{"compound": "Gd3Sn7O5", "space_group": "Pm-3m", "system": "(110) surface", "method": "ML-r²SCAN", "work function [eV]": 3.70}